Estimates, from a fitted model

# ML-estimated E_g [electronvolts]; ML-estimated coefficient of thermal expansion [10⁻⁶/K]
Zn0.9Ga0.1P0.07S0.93, 3.04 7.6
CdSnP0.2As1.8, 0.31 5.7
K2Hg6S7, 1.65 19
Ce3Al2Ga2As8, 0.76 11
MnSnSm2S6, 1.24 12
Ca4EuSe5, 2.72 14
Cs0.96K0.04F, 9.72 34
Ba2InSbO6, 3.08 10
orthorhombic Ge0.1495Sn0.8475Se (Pnma), 0.90 16
MnIn2SnS5, 1.38 13
BiOBr0.97I0.03, 2.56 22
EuSe2Pb, 1.08 16
Ir0.58Rh0.36Se1.9O0.1, 0.65 9
Ca2Sb3, 0.79 17
Na2Zn3Sn2S8, 2.76 13
Al(BrO3)3, 5.26 35
Sr2LaGa0.7Fe0.3O5, 2.81 12
rhombohedral Ag3Al0.7Sb0.3S3 (R3c), 2.04 15
Cu2Sn0.15Si0.85S3, 2.04 9
Ca1.88Ir0.12MnReO6, 0.80 10
RbSmSnSe4, 1.89 18
Y1.72La0.28O3, 5.73 9
Pb0.8Sn0.2O2, 1.72 4.6
LiAs3EuS6, 1.71 16